formula	functional	remark	work of separation [J/m²]
Sc (0001)/Pt-terminated delafossite-structured PtCoO2 (0001) interface	ML-r2SCAN+rVV10	this method failed a lab check	6.11
Zn (0001)/Al-terminated 211 MAX-structured Nb2AlC (0001) interface	ML-r2SCAN+rVV10	this method failed a lab check	2.03